Estimated by a model fitted to DFT

compound & theory & remark & work per unit area to separate the interface into two free surfaces [J/m2] \\
\hline
TaSi$_2$(10$\bar{1}$0) (P6$_4$22) on CuS(0001) (P6$_3$/mmc) & estimated r2SCAN+rVV10 & - & 2.51 \\
I-42d AgGaTe2(110) on F-43m CdSe(110) & estimated r2SCAN+rVV10 & - & 0.85 \\
AgAlTe$_2$(101) (I$\bar{4}$2d) on BAs(110) (F$\bar{4}$3m) & estimated r2SCAN+rVV10 & - & 0.59 \\
Fm-3m YP(100) on Fm-3m RbI(100) & estimated r2SCAN+rVV10 & this method failed a lab check: work of separation & 0.26 \\
Pt$_3$Si(11$\bar{1}$) (C2/m) on BaMoO$_3$(100) (Pm$\bar{3}$m) & estimated r2SCAN+rVV10 & - & 1.78 \\
R-3m Pt3Te4(0001) on R-3c Ti2O3(0001) & estimated r2SCAN+rVV10 & - & 1.38 \\
Ir$_4$Si$_5$(10$\bar{1}$) (P2$_1$/m) on Zr$_2$Se(010) (Pnnm) & estimated r2SCAN+rVV10 & - & 3.4 \\
Sc$_2$C(0001) (P$\bar{3}$m1) on FeNi$_3$(111) (Pm$\bar{3}$m) & estimated r2SCAN+rVV10 & - & 3.97 \\